Approximate values: calculated results with some random noise added.

Approximate r2SCAN | a Si–C defect pair (SiHf–CO) in ferroelectric orthorhombic hafnia | metastable transition level above valence band (+5/+4) | about -0.06 eV
For P on C's site next to interstitial O in 4H-SiC (P63mc) (remark: P_C–O_i(+1) is lower with its parts further apart), we find the approximate HSE06 metastable transition level above valence band (+1/0) to be about 2.98 eV.
For a vacancy–Te defect pair (VAs–TeAs) in gallium(III) arsenide (GaAs) (remark: the host may rearrange around Te_As–v_As(0); Te_As–v_As can rearrange into a lower defect), the approximate r2SCAN metastable transition level above valence band (+1/0) is 0.65 eV.
According to approximate HSE06, the metastable transition level above valence band (+2/+1) for a F–F defect pair (FO–FO) in wurtzite beryllia (P63mc, hexagonal) equals 7.00 eV.
The approximate r2SCAN functional places the metastable transition level above valence band (+1/0) for a vacancy–C defect pair (VAs–CAs) in aluminum arsenide (AlAs) at about 0.1 eV.
This section concerns O on P's site next to Se on P's site in zinc-blende InP (F-43m) (remark: the host may rearrange around O_P–Se_P(0)), whose metastable transition level above valence band (+1/0) in approximate r2SCAN is 0.2 eV.
For the metastable transition level above valence band (+2/+1) for a Ta–C defect pair (TaHf–CO) in monoclinic hafnia (P21/c, monoclinic), the approximate PBE0 value is 3.07 eV.
If approximate PBE0 is used for a vacancy–Ga defect pair (VO–GaAl) in alpha-aluminum oxide (R-3c, rhombohedral), the resulting metastable transition level above valence band (+1/0) is 3.79 eV.
